Estimates for ideal, clean interfaces

Within ML-r2SCAN+rVV10, tetragonal HfH₂(101) on hexagonal CdS(10-10) (remark: this method failed a lab check: work of separation) is found to have a W_sep of 1.1 J/m².
hexagonal Hf(0001) on 1T-PdTe₂(0001) was studied in ML-r2SCAN+rVV10, where its W_sep equals 2.6 J/m².